A machine-learned model estimated all of the following values to approximate the stated functional; they are not calculations or measurements. Some random noise has been added.

In the case of an interface holding 8.2 atoms of B per square nanometre between In(101) and Sr-terminated cubic perovskite-type SrVO₃(001) (remark: not checked against measurements), the work of adhesion (energy per area to part the interface into relaxed surfaces, leaving the impurity where the energy is lower) from ML-estimated r2SCAN is 0.7 J m⁻².
The ML-estimated r2SCAN data give the relaxed separation work for C-terminated tungsten carbide-type WC(0001) coated with Zn(0001), with O at an areal density of 9.8 nm^-2 at the boundary (remark: not checked against measurements) as 1.8 J m⁻².
For Ir(001) on rock salt-type VN(110) with a sheet density of 6.3e14 N atoms per cm² between them (remark: this method has passed no lab check, and failed one on pairs that react), the ML-estimated r2SCAN+rVV10 work of separation (relaxed, with the impurity staying on whichever surface gives the lower energy) is 2.55 J m⁻².
The predicted relaxed film-substrate work of separation for the AgMg(110)/Si-terminated 312 MAX-type Ti₃SiC₂(0001) junction incorporating H at a coverage of 1.00 ML (remark: this method has passed no lab check, and failed one on pairs that react), using ML-estimated r2SCAN+rVV10, is 0.63 J m⁻².
ML-estimated r2SCAN predicts the relaxed separation work (lower of the values for leaving the impurity on the film or on the substrate) for the Ag(001)/delafossite-type PtCoO₂(011̄2) stack with F at 0.40 monolayer coverage between the layers (remark: not checked against measurements) to be 1.43 J m⁻².
For a film of Sb(0001) on orthorhombic perovskite-type LaGaO₃(120) with F at 0.90 monolayer coverage at the interface (remark: not checked against measurements), the relaxed separation work (lower of the values for leaving the impurity on the film or on the substrate) at the ML-estimated r2SCAN level of theory is about 0.85 J m⁻².
For a system consisting of the Sr(001)/Ti-terminated aluminium diboride-type TiB₂(0001) interface with a sheet density of 1.4e15 Cl atoms per cm² (remark: this method has passed no lab check, and failed one on pairs that react), the ML-estimated r2SCAN+rVV10 relaxed work of separation (cost per unit area of detaching the film, with the impurity on the more favourable face) is 0.8 J m⁻².
For the NiAl(110)/Co2Si-type Ni₂Si(210) interface with Mn at 8.9 atoms per nm² (remark: this method has passed no lab check, and failed one on pairs that react), the film-substrate work of separation (including relaxation, with the impurity remaining on the surface where it is more stable) expected from ML-estimated r2SCAN+rVV10 is 3.5 J m⁻².
In the case of an interface holding 14.0 S atoms per square nanometre between Pb(001) and TiO2-terminated cubic perovskite-type SrTiO₃(001) (remark: this method failed a lab check: a work of adhesion's change between two substrates), the work of separation from ML-estimated r2SCAN+rVV10 is about 0.5 J m⁻².
